Estimates, from a fitted model

Table. ML-estimated enthalpy of formation [eV/atom].
Sr2Pd7: -0.43
Eu₃As₄H₃S₉: -0.88
Ru₀.₃Re₀.₇S₁.₉₇: -0.59
HLa(PN₂)₂: -0.99
K₂O₃: -1.09
ScLa2: -0.06
AuGe (P6₃/mmc, No. 194): -0.01
CaBi₄S₇ (C2/c, No. 15): -0.65
PrAlH₆ (R3̄m, No. 166): -0.32
lanthanum dicyanamide: 0.01
GdIr₃: -0.56
Ag₃OI: -0.27
Cl₁₁Ga₃IRb: -1.35
Hf₅Pb₃: -0.36
KZr2AsO7: -2.87
InPd₂Cl₇: -0.89
Sb₀.₃Bi₀.₇I₃: -0.35
SnTi: -0.43
KEuTe₂: -1.53
CaCeP₃: -1.27
Sn₃Ir: -0.30
Si₂P₂O: -1.02
TeSO₅ (P2₁/m, No. 11): -1.29
ONi4: -0.32
TiN₃: -0.55
LiReBr₃Cl₂: -0.96
Hf2MgBrN3: -1.75
N₄Si: 0.03
CaIr₀.₃Rh₀.₇O₃: -1.97
K2SrRuF8: -2.96
NaCoFePt: -0.11
GdFe6Pb6: 0.03